At the ML-r2SCAN level, TiTa6W5 [Amm2] shows a Poisson ratio of 0.356.

At the ML-r2SCAN level, Nb4Rh7Ti4V3 [P-1] shows a Poisson ratio of 0.335.

At the ML-r2SCAN+U level, Sr4CrSbO8 [C2] shows a Poisson ratio of 0.256.

At the ML-r2SCAN level, Al2CuGaSr [Im-3m] shows a Poisson ratio of 0.224.

According to ML-r2SCAN, nitrate of soda [Pnma] has a Poisson ratio of 0.287.

According to ML-r2SCAN, Al5Co2Ti [I4/mmm] has a Poisson ratio of 0.206.

According to ML-r2SCAN, Si6Sr [Cmcm] has a Poisson ratio of 0.234.

At the ML-r2SCAN level, AuCoLa8Rh2 [P2/m] shows a Poisson ratio of 0.341.

According to ML-r2SCAN, Ca2IrNi [P21/m] has a Poisson ratio of 0.294.

At the ML-r2SCAN level, InNi4Sc3 [P4/mmm] shows a Poisson ratio of 0.316.

At the ML-r2SCAN level, Si6Y4Zn7 [Im-3m] shows a Poisson ratio of 0.258.

At the ML-r2SCAN level, AuLa2Pt [P21/m] shows a Poisson ratio of 0.395.